Surrogate-model predictions for known or invented materials.

Formula, Space group, System, Theory, Remark, Result
hafnium in nickel at 800 K, -, -, ML-r²SCAN, -, GB segregation free energy -0.88 eV
"amorphous titanium-nickel-boron (49 at.% Ti, 34 at.% Ni and 17 at.% B)", -, -, ML-r²SCAN, a learned potential made the glass, density ρ 5.95 g/cm^3
NbSmSr2O6, "P21/c, monoclinic", at 300 K, ML-r²SCAN, -, lattice thermal conductivity κ_pure of isotopically pure material 2.30 W/(m K)
Hf3Pt4S14, "R-3, rhombohedral", -, ML-r2SCAN+rVV10, -, heat of formation -0.97 eV/atom
1L-Bi2Se3 on a CoSi2(110) electrode, -, -, ML-r2SCAN+rVV10 with HSE06 band edges, this method failed a lab check, φ_Bn -0.61 eV
Sn(100)/Mo-terminated Mo2B(001), -, -, ML-r2SCAN+rVV10, this method failed a lab check, W_sep 3.22 J/m2
Mo9ScMg3S24O4, "P21, monoclinic", -, ML-r2SCAN+U and HSE06, -, high-frequency dielectric constant ε_∞ 6.35
P63/mmc Hf2S(0001) on I41/a BaWO4(001), -, -, ML-r2SCAN+rVV10, this method failed a lab check, W_sep 2.17 J/m2